Machine-learning estimates for known or invented materials (not first-principles results)

Crystal, Symmetry, Case, Theory, Remark, Result
Sc₂Ba₂O₅(201) surface, "Pbam, No. 55", -, ML-r2SCAN, -, IP 4.20 eV
Pb4Zr3TiO12, I4mm, -, ML-r²SCAN+rVV10, -, predicted energy band gap 2.74 eV
MoLa₃O₆, "P2₁/c, No. 14", "neutral La vacancy, La-rich", ML-r2SCAN, -, defect formation energy 5.89 eV
C28H30As4O2S2, P-1, -, ML-r²SCAN+rVV10, -, hole mass 6.0 m_e
V₃SrBa₃B₂₆, "C2/m, No. 12", "migration of the vanadium interstitial, path: the easiest", ML-r²SCAN on a learned potential's paths, -, E_mig 1.44 eV
InAsP (P content 18.75%)/InAsSb (Sb content 6.25%) heterojunction on a (001) GaSb substrate, -, -, ML-HSE06+SOC, this method failed a lab check, CBM of InAs₀.₉₃₇₅Sb₀.₀₆₂₅ relative to InAs₀.₈₁₂₅P₀.₁₈₇₅ -0.09 eV
LuCdON, "R3m, No. 160", -, ML-HSE06, -, predicted energy band gap 1.88 eV
LaPt₂ on top of ZnO (0001), -, -, ML-r²SCAN with HSE06 band edges, this method failed a lab check, n-type SBH -0.41 eV
Zn₂Hf₉Lu₃N₁₀(11-20) surface, "P3m1, No. 156", -, ML-vdW-DF-cx, -, vacuum work function 3.28 eV
PdIrCu₉, "F-43m, No. 216", -, ML-r2SCAN, -, E_form 0.01 eV per atom
AlSb₂Au₃O₆, "R3m, No. 160", -, ML-r2SCAN, -, E_form -1.27 eV per atom
CoMg₁₄FeO₁₆, "Pmmm, No. 47", -, ML-r2SCAN, -, high-frequency dielectric constant 3.49
Sc₄GeS₂(001) surface, "I4/mmm, No. 139", -, ML-r2SCAN, -, γ_surf 0.64 J/m²
Y₀.₅Bi₀.₅ScO₃/PbZrO₃ heterojunction on a (001) KNbO₃ substrate, -, -, an ML model of a dielectric-dependent hybrid+SOC, this method failed a lab check, VBM of Y₀.₅Bi₀.₅ScO₃ relative to PbZrO₃ 0.12 eV
Ga₂CaSiO₆, "C2/c, No. 15", "interstitial Ga, at the allowed chemical potentials that minimize its formation energy", ML-r²SCAN with HSE06 band edges, further charges may be stable, energy of defect formation with the Fermi level at the gap centre 1.16 eV
Sn₂OF₅, "C2, No. 5", -, ML-r2SCAN, -, E_form -2.41 eV per atom
ZrO₂(100) surface, "P4₂/mnm, No. 136", from the bulk band edges, ML-HSE06, -, IP 8.80 eV
AlN/In0.375Al0.5Ga0.125N on AlN(10−10), -, -, ML-HSE06+SOC, this method failed a lab check, VBM of AlN relative to In₀.₃₇₅Al₀.₅Ga₀.₁₂₅N -0.99 eV
Y₄N₂Te₃, "P4bm, No. 100", T = 300 K, ML-r²SCAN+rVV10, -, lattice thermal conductivity κ_pure of isotopically pure material 2.91 W m⁻¹ K⁻¹
Ag₂Cu₃Mn₅Te₅O₃₀, "Pc, No. 7", -, ML-r2SCAN, -, bulk modulus 134 GPa
NdRbS₂, "R-3m, No. 166", S vacancy, ML-DD-RSH-CAM, further charges may be stable; 4f levels left out, (0/+1) level relative to the valence band maximum 3.47 eV
GdTlS₂, "R-3m, No. 166", interstitial Gd, ML-HSE06, further charges may be stable, (0/+1) level relative to the valence band maximum 1.90 eV
P63/mmc BaNiO3(10-10) on Fm-3m CaF2(110), -, -, ML-r²SCAN+rVV10 with HSE06 band edges, -, VBM of BaNiO₃ relative to CaF₂ 2.69 eV
GaLu₂YSe₂O₄, "Cmc2₁, No. 36", "O vacancy, at the allowed chemical potentials that minimize its formation energy", ML-r²SCAN with HSE06 band edges, further charges may be stable, energy of defect formation with the Fermi level at the gap centre 1.65 eV